Estimates, from a fitted model

# ML-estimated highest phonon frequency [cm⁻¹]; ML-estimated formation enthalpy [eV/atom]; ML-estimated atomic volume [Å³]; ML-estimated thermal conductivity [W/(m K)]; ML-estimated volume modulus [GPa]
Ba₂NbCoO₆ = 773, -2.8, 13.11, 2.80, 160
SnTe₀.₉₉₆I₀.₀₀₄ = 38.8, -0.31, 31.6, 4.02, 38
Ca₄Mn₃PbCl₂O₁₀ = 738, -2.5, 14.60, 2.18, 77
Sb₃BrO₄ = 648, -1.4, 19.15, 1.50, 29
SnP₂ = 392, -0.13, 20.5, 15.0, 52
SeF6 (Im-3m) = 848, -1.6, 15.25, 1.47, 6.0
Sb2O2S = 580, -1.1, 18.80, 1.86, 28
CdCu2SnO4 = 688, -1.2, 13.68, 4.81, 130